1. CoS2(100) on a Ba2SnO4(001) substrate: ML-r2SCAN+rVV10 (remark: this method failed a lab check) work of separation 0.46 J m-2